Machine-learning estimates, not calculations

Calculations on Ba₃SnO (100) deposited on CuSbS₂ (001) with estimated r²SCAN+rVV10 (remark: this method failed a lab check: work of separation) yield a W_sep of 1.75 J m⁻². With estimated r²SCAN+rVV10, we obtain for Ti₃AlC₂ (0001) deposited on Na (110) a W_sep of 1.29 J m⁻². With estimated r²SCAN+rVV10, we obtain for Ni₂B (110) deposited on Zr (101̄0) a W_sep of 4.64 J m⁻². With estimated r²SCAN+rVV10, we obtain for monoclinic HfO₂ (111̄) deposited on LuN (100) a W_sep of 1.29 J m⁻². Calculations on P6/mmm Li3N(10-10) on I41/a CaWO4(101) with estimated r²SCAN+rVV10 yield a W_sep of 1.17 J m⁻². With estimated r²SCAN+rVV10, we obtain for Cmcm ScSi(010) on Pnma Sr2Si(010) (remark: this method failed a lab check: work of separation) a W_sep of 1.18 J m⁻². With estimated r²SCAN+rVV10, we obtain for I4/mcm Co2B(110) on Pnma Co2Si(001) a W_sep of 4.87 J m⁻². Calculations on Cmce LaOS(110) on Cmc21 BaZnF4(110) with estimated r²SCAN+rVV10 yield a W_sep of 1.59 J m⁻². With estimated r²SCAN+rVV10, we obtain for BaHI (001) deposited on ZrSe₂ (0001) a W_sep of 0.2 J m⁻². Calculations on Pm-3m MgAu(110) on P21/m HfSe3(001) with estimated r²SCAN+rVV10 (remark: this method failed a lab check: work of separation) yield a W_sep of 0.97 J m⁻². Calculations on the TiN (001)–Zn (0001) interface with estimated r²SCAN+rVV10 (remark: this method has passed no lab check, and failed one on pairs that react) yield a W_sep of 1.12 J m⁻². With estimated r²SCAN+rVV10, we obtain for LaCd (111) deposited on Al₅C₃N (0001) (remark: this method failed a lab check: work of separation) a W_sep of 1.21 J m⁻². Calculations on SrGa₂Te₄ (110) deposited on rhombohedral InSe (0001) with estimated r²SCAN+rVV10 yield a W_sep of 0.16 J m⁻². With estimated r²SCAN+rVV10, we obtain for PdSb₂ (111) deposited on Hf₂N₂S (0001) (remark: this method failed a lab check: work of separation) a W_sep of 1.27 J m⁻². With estimated r²SCAN+rVV10, we obtain for TaN (112̄0) [P6̄m2] deposited on V₂C (010) a W_sep of 5.11 J m⁻². Calculations on Al₆Ge₅ (112̄0) deposited on Y₃TaO₇ (110) with estimated r²SCAN+rVV10 yield a W_sep of 1.59 J m⁻².